A fitted model's guesses for known or invented materials (not calculations):

Formula, Space group, System, Theory, Remark, Result
glassy Si/Ti-doped Nb2O5 (13 cation % Si and 9 cation % Ti), -, -, ML-r2SCAN+rVV10, a learned potential made the glass, modulus of elasticity 66 GPa
Ho2O2S(11-20) surface, P-3m1, -, ML-r²SCAN, -, surface energy γ 1.3 J m⁻²
In (101)/monolayer ZrNCl, -, -, ML-r2SCAN+rVV10 with HSE06 band edges, this method failed a lab check, electron Schottky barrier 0.2 eV
lithium barium holmium oxide Li3BaHoO4, P-42m, (102) slab, ML-r2SCAN+rVV10, -, surface energy γ 1.0 J m⁻²
Na2Y8Ga3Ge3B8, Pm, (110) surface, ML-r²SCAN, -, surface energy γ 1.1 J m⁻²
Al0.75Ga0.25P0.625Sb0.375/Si0.5625Ge0.4375 heterojunction on a (001) Si0.6875Ge0.3125 substrate, -, -, ML-HSE06+SOC, this method failed a lab check, barrier height for holes going from Al0.75Ga0.25P0.625Sb0.375 to Si0.5625Ge0.4375 0.0 eV
La-Mg-Ni-Pd compound LaMgNiPd2, P4/nmm, -, ML-r²SCAN, -, estimated electronic band gap 0.0 eV
lanthanum cobalt sulfide La12Co5S, C2/m, -, ML-r2SCAN+rVV10, -, B0 26 GPa
Tl2C2O4, P21/c, -, ML-r2SCAN+D4, -, B0 24 GPa
F-43m InP(110) on P63/mmc MoS2(0001), -, -, ML-r2SCAN+rVV10 with HSE06 band edges, -, barrier height for holes going from InP to MoS2 0.1 eV
KLi2AsSe4, I-42m, -, ML-r2SCAN+rVV10, -, effective mass of holes 1.3 m0
GaN (000-1) with a NbGa3 overlayer, -, -, ML-r2SCAN with HSE06 band edges, this method failed a lab check, electron Schottky barrier 0.2 eV
YP5O14, C2/c, "substitutional Cl on the O site (Cl_O), under the most favorable growth conditions for the defect", ML-r2SCAN with HSE06 band edges, further charges may be stable, ΔHf (EF = E_VBM + Eg/2) 1.6 eV
glassy Ta-Bi-Nb-O (cation ratio Ta:Bi:Nb = 47:36:17), -, -, ML-r²SCAN, a learned potential made the glass, DC dielectric constant 24
Sc-Ru-In compound Sc2Ru3In, Cmmm, (110) slab, ML-r²SCAN, -, electron work function 3.9 eV
ZnGaAsS, R3m, "substitutional N on the S site (N_S), under the most favorable growth conditions for the defect", ML-r2SCAN with HSE06 band edges, further charges may be stable, ΔHf (EF = E_VBM + Eg/2) 0.9 eV